Task: estimate the ML-r2SCAN, quasi-harmonic to first order result for cuspidine-type La4Ga2O9.
Answer: r²SCAN orientation-averaged coefficient of linear thermal expansion at 300 K 7.2 ppm/K